# Predictions of a model fitted to DFT for materials that may not exist

When the junction between BiScO3 and Sr0.5Ca0.5ZrO3 (substrate: BiAl0.5Lu0.5O3(001)) is calculated with an ML model of a dielectric-dependent hybrid+SOC (remark: this method failed a lab check), the valence band offset ΔEv (positive if lower in Sr0.5Ca0.5ZrO3) is 1.4 eV.

When the junction between K0.5Na0.5TaO3 and LaAl0.25Sc0.75O3 (substrate: LaAl0.25Sc0.75O3(001)) is calculated with an ML model of a dielectric-dependent hybrid+SOC (remark: this method failed a lab check), the valence band offset ΔEv (positive if lower in LaAl0.25Sc0.75O3) is -0.1 eV.

When the junction between β-Al1.25In0.25Ga0.5O3 and β-Al0.25Ga1.75O3 (substrate: β-Al0.25Ga1.75O3(001)) is calculated with an ML model of a dielectric-dependent hybrid+SOC (remark: this method failed a lab check), the valence band offset ΔEv (positive if lower in β-Al0.25Ga1.75O3) is -0.2 eV.

We ran an ML model of a dielectric-dependent hybrid+SOC on the junction between BaHf0.75Ti0.25O3 and LaInO3 (substrate: BaSnO3(001)) (remark: this method failed a lab check) and found that its valence band offset ΔEv (positive if lower in LaInO3) is -0.2 eV.

We ran an ML model of a dielectric-dependent hybrid+SOC on the junction between β-AlIn0.25Ga0.75O3 and β-In0.25Ga1.75O3 (substrate: β-AlGaO3(−201)) (remark: this method failed a lab check) and found that its valence band offset ΔEv (positive if lower in β-In0.25Ga1.75O3) is -0.2 eV.

When K0.5Ag0.5NbO3/Ba0.5Ca0.5Hf0.75Ge0.25O3 on GdScO3(001) is calculated with an ML model of a dielectric-dependent hybrid+SOC (remark: this method failed a lab check), the valence band offset ΔEv (positive if lower in Ba0.5Ca0.5Hf0.75Ge0.25O3) is 0.7 eV.

When β-Al0.75In0.5Ga0.75O3/β-Ga2O3 on β-Al0.5In0.25Ga1.25O3(010) is calculated with an ML model of a dielectric-dependent hybrid+SOC (remark: this method failed a lab check), the valence band offset ΔEv (positive if lower in β-Ga2O3) is 0.0 eV.

When the junction between Ba0.5Ca0.5SnO3 and BaSn0.25Ti0.75O3 (substrate: PbSnO3(001)) is calculated with an ML model of a dielectric-dependent hybrid+SOC (remark: this method failed a lab check), the valence band offset ΔEv (positive if lower in BaSn0.25Ti0.75O3) is -0.6 eV.